These calculated values have been blurred a little, so none is exact

We ran approximate HSE06 on the tungsten–sulfur complex (W<sub>Hf</sub>–S<sub>O</sub>) in m-HfO<sub>2</sub> (remark: a level of S_O–W_Hf may be missing) and found that its complex binding energy (positive means attraction) for S<sub>O</sub><sup>×</sup> + W<sub>Hf</sub><sup>×</sup> ⇌ (S<sub>O</sub>-W<sub>Hf</sub>)<sup>×</sup> is 0.96 eV.
When the vacancy–gallium complex (Vac<sub>Te</sub>–Ga<sub>Cd</sub>) in cubic CdTe is calculated with approximate HSE06, the complex binding energy (positive means attraction) for Ga<sub>Cd</sub><sup>•</sup> + Vac<sub>Te</sub><sup>×</sup> ⇌ (Ga<sub>Cd</sub>-Vac<sub>Te</sub>)<sup>•</sup> is 0.62 eV.
When the vacancy–boron complex (Vac<sub>Si</sub>–B<sub>Si</sub>) in zinc-blende Si<sub>0.5</sub>Ge<sub>0.5</sub> (F-43m, no. 216) (ordered alloy phase) is calculated with approximate HSE06 (remark: B_Si–v_Si(-3) can rearrange into a lower defect; B_Si–v_Si can rearrange into a lower defect; B_Si(-1) can rearrange into a lower defect), the complex binding energy (positive means attraction) for B<sub>Si</sub>′ + Vac<sub>Si</sub>′′ ⇌ (B<sub>Si</sub>-Vac<sub>Si</sub>)′′′ is -0.2 eV.
We ran approximate HSE06 on Sc on Si's site next to vanadium (V, which isn't a vacancy) on Si's site in 4H-SiC (P63mc) and found that its complex binding energy (positive means attraction) for Sc<sub>Si</sub><sup>×</sup> + vanadium<sub>Si</sub><sup>•</sup> ⇌ (Sc<sub>Si</sub>-vanadium<sub>Si</sub>)<sup>•</sup> is 0.73 eV.
When the fluorine–aluminum complex (F<sub>O</sub>–Al<sub>Ga</sub>) in InGaZnO<sub>4</sub> (P2/m, no. 10) (ordered alloy phase) is calculated with approximate HSE06, the complex binding energy (positive means attraction) for E<sub>F</sub> at the CBM is 0.03 eV.
When the silicon–scandium complex (Si<sub>Al</sub>–Sc<sub>Al</sub>) in 2H-AlN is calculated with approximate HSE06, the complex binding energy (positive means attraction) for Sc<sub>Al</sub><sup>×</sup> + Si<sub>Al</sub>′ ⇌ (Sc<sub>Al</sub>-Si<sub>Al</sub>)′ is 0.33 eV.
We ran approximate HSE06 on the phosphorus–boron complex (P<sub>Si</sub>–B<sub>Si</sub>) in quartz (SiO<sub>2</sub>) (P3<sub>2</sub>21, no. 154) (remark: the host may rearrange around B_Si–P_Si(-2)) and found that its complex binding energy (positive means attraction) for B<sub>Si</sub>′ + P<sub>Si</sub>′ ⇌ (B<sub>Si</sub>-P<sub>Si</sub>)′′ is -0.14 eV.
We ran approximate HSE06 on the hydrogen–calcium complex (H<sub>i</sub>–Ca<sub>Zr</sub>) in monoclinic ZrO<sub>2</sub> and found that its complex binding energy (positive means attraction) for Ca<sub>Zr</sub>′′ + H<sub>i</sub>′ ⇌ (Ca<sub>Zr</sub>-H<sub>i</sub>)′′′ is 0.13 eV.
When the hydrogen–carbon complex (H<sub>i</sub>–C<sub>P</sub>) in zinc-blende InP (F-43m, no. 216) is calculated with approximate HSE06, the complex binding energy (positive means attraction) for C<sub>P</sub>′ + H<sub>i</sub><sup>•</sup> ⇌ (C<sub>P</sub>-H<sub>i</sub>)<sup>×</sup> is 1.27 eV.
When a vacancy of O next to a vacancy of Ti in rutile TiO2 (P42/mnm) is calculated with approximate HSE06 (remark: sensitive to the host's soft mode; the host may rearrange around v_O–v_Ti(+1); the host may rearrange around v_Ti(-1)), the complex binding energy (positive means attraction) for Vac<sub>O</sub><sup>••</sup> + Vac<sub>Ti</sub>′ ⇌ (Vac<sub>O</sub>-Vac<sub>Ti</sub>)<sup>•</sup> is 1.5 eV.
We ran approximate HSE06 on Sb on Si's site next to interstitial O in diamond cubic Si (Fd-3m) and found that its complex binding energy (positive means attraction) for neutral pair from neutral constituents is 0.11 eV.
When Li on Be's site next to a vacancy of Be in wurtzite BeO (P63mc) is calculated with approximate HSE06 (remark: Li_Be–v_Be can rearrange into a lower defect), the complex binding energy (positive means attraction) for Li<sub>Be</sub>′ + Vac<sub>Be</sub>′′ ⇌ (Li<sub>Be</sub>-Vac<sub>Be</sub>)′′′ is -1.74 eV.
We ran approximate HSE06 on C on Al's site next to Ca on Al's site in alpha-Al2O3 (R-3c) (remark: C_Al–Ca_Al(-4) has rearranged away from the named sites; the host may rearrange around C_Al–Ca_Al(-4); C_Al–Ca_Al(-4) may not be converged; the host may rearrange around C_Al(-3)) and found that its complex binding energy (positive means attraction) for C<sub>Al</sub>′′′ + Ca<sub>Al</sub>′ ⇌ (C<sub>Al</sub>-Ca<sub>Al</sub>)′′′′ is -0.58 eV.
When the silicon–silicon complex (Si<sub>Hf</sub>–Si<sub>Hf</sub>) in ordered Hf<sub>0.5</sub>Zr<sub>0.5</sub>O<sub>2</sub> (Pc, no. 7) (ordered alloy phase) is calculated with approximate HSE06 (remark: some electrons of Si_Hf–Si_Hf(-2) may be the host's own), the complex binding energy (positive means attraction) for Si<sub>Hf</sub>′ + Si<sub>Hf</sub>′ ⇌ (Si<sub>Hf</sub>-Si<sub>Hf</sub>)′′ is 0.99 eV.
When As on C's site next to a vacancy of C in C (Fd-3m) is calculated with approximate HSE06, the complex binding energy (positive means attraction) for As<sub>C</sub><sup>•</sup> + Vac<sub>C</sub>′′ ⇌ (As<sub>C</sub>-Vac<sub>C</sub>)′ is 10.63 eV.
We ran approximate HSE06 on the beryllium–arsenic complex (Be<sub>Ga</sub>–As<sub>N</sub>) in hexagonal GaN (remark: As_N–Be_Ga can rearrange into a lower defect) and found that its complex binding energy (positive means attraction) for neutral pair from neutral constituents is 1.63 eV.
We ran approximate HSE06 on the nitrogen–hafnium complex (N<sub>O</sub>–Hf<sub>Al</sub>) in rhombohedral perovskite LaAlO<sub>3</sub> (remark: Hf_Al–N_O(+5) is lower with its parts further apart; Hf_Al–N_O(+5) may not be converged) and found that its complex binding energy (positive means attraction) for Hf<sub>Al</sub><sup>•</sup> + N<sub>O</sub><sup>••••</sup> ⇌ (Hf<sub>Al</sub>-N<sub>O</sub>)<sup>•••••</sup> is -0.87 eV.
When B on Ge's site next to Ga on Ge's site in diamond-cubic Ge (Fd-3m) is calculated with approximate HSE06, the complex binding energy (positive means attraction) for neutral pair from neutral constituents is -0.82 eV.
We ran approximate HSE06 on F on O's site next to N on O's site in beta-Ga2O3 (C2/m) (remark: F_O–N_O(+4) may not be converged) and found that its complex binding energy (positive means attraction) for F<sub>O</sub><sup>•</sup> + N<sub>O</sub><sup>•••</sup> ⇌ (F<sub>O</sub>-N<sub>O</sub>)<sup>••••</sup> is -1.63 eV.
We ran approximate HSE06 on the oxygen–boron complex (O<sub>N</sub>–B<sub>Si</sub>) in beta-Si<sub>3</sub>N<sub>4</sub> (remark: the host may rearrange around O_N(-1)) and found that its complex binding energy (positive means attraction) for B<sub>Si</sub>′ + O<sub>N</sub>′ ⇌ (B<sub>Si</sub>-O<sub>N</sub>)′′ is -0.32 eV.
We ran approximate HSE06 on the nitrogen–nitrogen complex (N<sub>O</sub>–N<sub>O</sub>) in argutite (GeO<sub>2</sub>) and found that its complex binding energy (positive means attraction) for neutral pair from neutral constituents is 0.22 eV.
When the vacancy–indium complex (Vac<sub>Zn</sub>–In<sub>Zn</sub>) in zinc-blende ZnSe is calculated with approximate HSE06, the complex binding energy (positive means attraction) for In<sub>Zn</sub><sup>•</sup> + Vac<sub>Zn</sub>′ ⇌ (In<sub>Zn</sub>-Vac<sub>Zn</sub>)<sup>×</sup> is 0.18 eV.
We ran approximate HSE06 on the hydrogen–gallium complex (H<sub>i</sub>–Ga<sub>Sb</sub>) in zinc-blende GaSb (remark: the host may rearrange around H_i(-1)) and found that its complex binding energy (positive means attraction) for E<sub>F</sub> at the CBM is 0.82 eV.
When Ag on Zn's site next to Sn on Zn's site in wurtzite ZnO (P63mc) is calculated with approximate HSE06, the complex binding energy (positive means attraction) for Ag<sub>Zn</sub><sup>×</sup> + Sn<sub>Zn</sub><sup>••</sup> ⇌ (Ag<sub>Zn</sub>-Sn<sub>Zn</sub>)<sup>••</sup> is 0.51 eV.